Q: What does ML-r2SCAN with HSE06 band edges give for a Sc vacancy defect in ScLa$_3$O$_6$ (Cmc2$_1$) (remark: further charges may be stable)?
A: The trap level E$_t$ − E$_v$ (0/1+) is 1.26 eV.

Task: estimate the ML-RPBE result for the (112) surface of Zr3Si5N8 (P4/mmm).
Answer: RPBE ΔE$_{ads}$(*S) -1.74 eV

Q: What does ML-r2SCAN+rVV10 give for an AlInAs$_2$ (001) (P$\bar{4}$m2) [zincblende (100)]/Si$_3$Ge (112) (P$\bar{4}$m2) [diamond structure (110)] stack (remark: this method failed a lab check)?
A: The W$_{sep}$ is 1.44 J/m2.

Q: What does ML-RPBE give for the (104) face of Bi$_3$ZnTi$_4$ (P4/mmm)?
A: The RPBE ΔE$_{ads}$(*C) is 1.49 eV.

Task: estimate the ML-r2SCAN+rVV10 result for an aluminum fluoride (0001) (R$\bar{3}$c)/dicalcium silicide (001) (Pnma) stack (remark: this method failed a lab check).
Answer: W$_{sep}$ 1.60 J/m2

Q: What does ML-DFT-HSE06 give for amorphous As96Sc4 oxynitride with 28% N (remark: a learned potential made the glass)?
A: The estimated band gap including tail states is 3.29 eV.

Task: estimate the ML-DFT-r2SCAN result for a neutral Pt vacancy defect in PtCs$_3$H$_5$ (P4/mbm) (Pt-rich limit).
Answer: formation enthalpy 2.32 eV

Q: What does ML-DFT-r2SCAN give for ScAlP2O8 (P6222)?
A: The static k value is 7.4.